Machine-learning estimates, not calculations

With ML-predicted r²SCAN+rVV10, we obtain for Al2TiO5(010) (Cmcm) with a Rb2Te(110) (Fm-3m) overlayer a work of separation of 0.52 J/m².

Calculations on ZrPtGe(101) (Pnma) with a ZrRh3(100) (Pm-3m) overlayer with ML-predicted r²SCAN+rVV10 yield a work of separation of 4.35 J/m².

Calculations on R-3m PtCoO2(0001) on P4/nmm BiOI(001) with ML-predicted r²SCAN+rVV10 (remark: this method failed a lab check: work of separation) yield a work of separation of 1.3 J/m².

With ML-predicted r²SCAN+rVV10, we obtain for AlB2(0001) (P6/mmm) with a TiSi(110) (Pnma) overlayer a work of separation of 2.75 J/m².

With ML-predicted r²SCAN+rVV10, we obtain for YSF(0001) (P63/mmc) with an YSi2(10-11) (P6/mmm) overlayer (remark: this method failed a lab check: work of separation) a work of separation of 0.7 J/m².

With ML-predicted r²SCAN+rVV10, we obtain for Sr4As2O(110) (I4/mmm) with a Ba2ZnSb2(110) (Ibam) overlayer a work of separation of 0.78 J/m².

With ML-predicted r²SCAN+rVV10, we obtain for AgLaOS(001) (P4/nmm) with a V2B3(111) (Cmcm) overlayer (remark: this method failed a lab check: work of separation) a work of separation of 1.81 J/m².

With ML-predicted r²SCAN+rVV10, we obtain for V3B2(201) (P4/mbm) with a ScAl3(110) (Pm-3m) overlayer a work of separation of 3.6 J/m².

With ML-predicted r²SCAN+rVV10, we obtain for CaWO4(101) (I41/a) with a SnSe2(0001) (P-3m1) overlayer a work of separation of 0.33 J/m².

With ML-predicted r²SCAN+rVV10, we obtain for Ga2Te5(101) (I4/m) with a MgGeAs2(110) (I-42d) overlayer a work of separation of 0.89 J/m².

With ML-predicted r²SCAN+rVV10, we obtain for TiSi2(111) (Fddd) with a NiB(111) (Cmcm) overlayer a work of separation of 2.31 J/m².

With ML-predicted r²SCAN+rVV10, we obtain for Ba4As2O(101) (I4/mmm) with a Ta2C(01-11) (P-3m1) overlayer (remark: this method failed a lab check: work of separation) a work of separation of 1.14 J/m².